Surrogate-model predictions

Q: What does estimated r2SCAN+rVV10 give for the YB<sub>6</sub>(111)–Ir(111) interface (remark: this method has passed no lab check, and failed one on pairs that react)?
A: The ideal work of separation (W<sub>sep</sub>) is 3.53 J m⁻².

Task: estimate the estimated r2SCAN+rVV10 result for P4/mbm YB4(001) on Im-3m Na(111).
Answer: separation work 2.12 J m⁻²

Task: estimate the estimated r2SCAN+rVV10 result for the MoN(10−11)–Sr(111) interface (remark: this method has passed no lab check, and failed one on pairs that react).
Answer: ideal work of separation (W<sub>sep</sub>) 2.27 J m⁻²

Task: estimate the estimated r2SCAN+rVV10 result for cubic BaNbO<sub>3</sub>(110) deposited on tetragonal Sn(110).
Answer: separation work 1 J m⁻²

Q: What does estimated r2SCAN+rVV10 give for P63/mmc Ti2GaN(0001) on Pm-3m VRh3(111)?
A: The separation work is 5.44 J m⁻².

Q: What does estimated r2SCAN+rVV10 give for cubic Ge(110) deposited on rhombohedral RbLuSe<sub>2</sub>(11-20)?
A: The separation work is 0.87 J m⁻².

Q: What does estimated r2SCAN+rVV10 give for cubic Cu<sub>3</sub>VS<sub>4</sub>(100) deposited on tetragonal Ba<sub>4</sub>Sb<sub>2</sub>O(001)?
A: The separation work is 1.28 J m⁻².

Q: What does estimated r2SCAN+rVV10 give for trigonal IrGe<sub>4</sub>(10-11) deposited on α-MoB(001)?
A: The separation work is 2.43 J m⁻².

Q: What does estimated r2SCAN+rVV10 give for cubic PbS(100) deposited on rhombohedral KHoS<sub>2</sub>(10-14)?
A: The separation work is 0.89 J m⁻².

Task: estimate the estimated r2SCAN+rVV10 result for I-4 Ni3P(100) on R-3m NaRhO2(10-14) (remark: this method failed a lab check: work of separation).
Answer: separation work 2.02 J m⁻²

Q: What does estimated r2SCAN+rVV10 give for α-CdP<sub>2</sub>(110) deposited on trigonal GeO<sub>2</sub>(10-10)?
A: The separation work is 1.6 J m⁻².

Q: What does estimated r2SCAN+rVV10 give for cubic ZrB<sub>12</sub>(110) deposited on bcc W(110)?
A: The separation work is 5.53 J m⁻².